triclinic Cu3HfIn2LaMgS9 (P-1, #2), calculated at 300 K by ML-DFT (r2SCAN) → median mean free path Λ of thermal energy carriers 19.7 nm
orthorhombic Mg2HgS3 (magnesium mercury sulfide) (Fdd2, #43), calculated at 300 K by ML-DFT (r2SCAN) → median mean free path Λ of thermal energy carriers 30.9 nm
AcLa7Fe8O33 (P-42m), at 300 K by ML-r²SCAN+U → median mean free path Λ of thermal energy carriers 23.6 nm
orthorhombic O3SeSr4 (Cmmm, #65), calculated at 300 K by ML-r²SCAN+rVV10 → median mean free path Λ of thermal energy carriers 24.7 nm
monoclinic Y2FeMoS6 (yttrium iron molybdenum sulfide) (P2_1/c, #14), calculated at 300 K by ML-r²SCAN+U → median mean free path Λ of thermal energy carriers 18.0 nm
tetragonal FMgPSr (P4/nmm, #129), calculated at 300 K by ML-DFT (r2SCAN) → median mean free path Λ of thermal energy carriers 17.6 nm
monoclinic BiCaVO5 (bismuth calcium vanadium oxide) (P2_1/c, #14), calculated at 300 K by ML-DFT (r2SCAN) → median mean free path Λ of thermal energy carriers 21.7 nm
triclinic Ag4Ba3O12RaSc4 (P-1, #2), calculated at 300 K by ML-DFT (r2SCAN) → median mean free path Λ of thermal energy carriers 7.3 nm